Q: What does ML-r2SCAN+rVV10 give for the monolayer PtS2/Ta2Se interface?
A: The unrelaxed work of separation W_sep is 0.4 J m-2.

Q: What does ML-r2SCAN+rVV10 give for monolayer MoSe2 on Cu(100)?
A: The unrelaxed work of separation W_sep is 1.0 J m-2.

Q: What does ML-r2SCAN+rVV10 give for monolayer SnO on Ni(111)?
A: The unrelaxed work of separation W_sep is 1.8 J m-2.

Q: What does ML-r2SCAN+rVV10 give for monolayer PtS2 on Ni(110)?
A: The unrelaxed work of separation W_sep is 2.3 J m-2.

Task: estimate the ML-r2SCAN+rVV10 result for the monolayer BiOI/1T-TaSe2 interface.
Answer: unrelaxed work of separation W_sep 0.2 J m-2

Task: estimate the ML-r2SCAN+rVV10 result for the monolayer Bi2Se3/IrO2(110) interface.
Answer: unrelaxed work of separation W_sep 1.1 J m-2

Q: What does ML-r2SCAN+rVV10 give for the monolayer HfS2/Pb(111) interface?
A: The unrelaxed work of separation W_sep is 0.5 J m-2.

Task: estimate the ML-r2SCAN+rVV10 result for monolayer TiS3 on WSi2(110).
Answer: unrelaxed work of separation W_sep 1.9 J m-2

Task: estimate the ML-r2SCAN+rVV10 result for monolayer PtS2 on Pd(110).
Answer: unrelaxed work of separation W_sep 1.9 J m-2

Q: What does ML-r2SCAN+rVV10 give for the monolayer α-In2Se3 (octahedral In down)/Ti3C2Cl2 interface?
A: The unrelaxed work of separation W_sep is 0.3 J m-2.

Q: What does ML-r2SCAN+rVV10 give for monolayer BiOI on ZrSiTe?
A: The unrelaxed work of separation W_sep is 0.2 J m-2.

Task: estimate the ML-r2SCAN+rVV10 result for the monolayer GaS/HfTe2 interface.
Answer: unrelaxed work of separation W_sep 0.2 J m-2

Q: What does ML-r2SCAN+rVV10 give for the monolayer SnO/Fe(110) interface?
A: The unrelaxed work of separation W_sep is 1.7 J m-2.

Q: What does ML-r2SCAN+rVV10 give for the monolayer MoSe2/Td-MoTe2 interface?
A: The unrelaxed work of separation W_sep is 0.3 J m-2.

Q: What does ML-r2SCAN+rVV10 give for monolayer MoSi2N4 on Sn(100)?
A: The unrelaxed work of separation W_sep is 0.3 J m-2.

Task: estimate the ML-r2SCAN+rVV10 result for monolayer antimonene on Cu(111).
Answer: unrelaxed work of separation W_sep 1.2 J m-2

Task: estimate the ML-r2SCAN+rVV10 result for the monolayer PdSe2/Td-WTe2 interface.
Answer: unrelaxed work of separation W_sep 0.3 J m-2

Task: estimate the ML-r2SCAN+rVV10 result for the monolayer GaTe/TiTe2 interface.
Answer: unrelaxed work of separation W_sep 0.2 J m-2

Q: What does ML-r2SCAN+rVV10 give for the monolayer HfSe2/Zn(0001) interface?
A: The unrelaxed work of separation W_sep is 0.5 J m-2.

Task: estimate the ML-r2SCAN+rVV10 result for the monolayer antimonene/Ta(100) interface.
Answer: unrelaxed work of separation W_sep 4.8 J m-2

Q: What does ML-r2SCAN+rVV10 give for the monolayer PbI2/1T-TaSe2 interface?
A: The unrelaxed work of separation W_sep is 0.2 J m-2.

Q: What does ML-r2SCAN+rVV10 give for the monolayer SnO/Sn(101) interface?
A: The unrelaxed work of separation W_sep is 0.3 J m-2.

Task: estimate the ML-r2SCAN+rVV10 result for the monolayer α-In2Se3 (octahedral In down)/Pb(110) interface.
Answer: unrelaxed work of separation W_sep 0.5 J m-2

Task: estimate the ML-r2SCAN+rVV10 result for the monolayer GeSe/As(0001) interface.
Answer: unrelaxed work of separation W_sep 0.4 J m-2

Task: estimate the ML-r2SCAN+rVV10 result for monolayer GaTe on HfTe2.
Answer: unrelaxed work of separation W_sep 0.2 J m-2

Q: What does ML-r2SCAN+rVV10 give for the monolayer PtS2/As(0001) interface?
A: The unrelaxed work of separation W_sep is 0.3 J m-2.

Task: estimate the ML-r2SCAN+rVV10 result for the monolayer WSSe (S side down)/Zr(10-10) interface.
Answer: unrelaxed work of separation W_sep 2.9 J m-2

Q: What does ML-r2SCAN+rVV10 give for the monolayer ZrNCl/ZrSiTe interface?
A: The unrelaxed work of separation W_sep is 0.2 J m-2.

Task: estimate the ML-r2SCAN+rVV10 result for monolayer Sb2Te3 on NiSi2(111).
Answer: unrelaxed work of separation W_sep 0.6 J m-2

Q: What does ML-r2SCAN+rVV10 give for monolayer MoSSe (S side down) on ZrC(100)?
A: The unrelaxed work of separation W_sep is 0.6 J m-2.

Q: What does ML-r2SCAN+rVV10 give for the monolayer MoSSe (Se side down)/Pb(100) interface?
A: The unrelaxed work of separation W_sep is 0.4 J m-2.

Task: estimate the ML-r2SCAN+rVV10 result for monolayer WSi2N4 on TaN(100).
Answer: unrelaxed work of separation W_sep 0.8 J m-2